ML-DFT-r2SCAN predicts that Bi₁₄CrO₂₄ (bismuth chromium oxide) (P1) has a hole effective mass of 8 m_e.

ML-DFT-r2SCAN gives Sr₅(BS₃)₃Br (C222₁) a hole effective mass of 1.9 m_e.

ML-DFT-r2SCAN gives Cs4(OCN)Cl3 (I4mm) a hole effective mass of 8 m_e.

ML-r2SCAN+rVV10 gives C₇H₁₂AlBBr₆N₂ (P2₁) a hole effective mass of 9 m_e.

ML-r2SCAN+rVV10 predicts that LiAl₂O₂N (Cmc2₁) has a hole effective mass of 4 m_e.

ML-HSE06 with spin-orbit coupling where it matters, averaged at 300 K, over all directions gives K3Y3PaS8 (R-3m) a ⟨m_h*⟩ (HSE06) of 22 m_e.

ML-DFT-r2SCAN gives CsCuZrSe₂S (Cmcm) a hole effective mass of 0.5 m_e.

ML-r2SCAN+rVV10 gives Cd₂BeTe₃ (cadmium beryllium telluride) (Cmc2₁) a hole effective mass of 0.6 m_e.